Approximate values from a learned model (not simulated directly):

Calculations on Tl2Pb(SeO4)2 (R-3m) with ML-HSE06 hybrid DFT yield a reflectance below the gap of 0.104.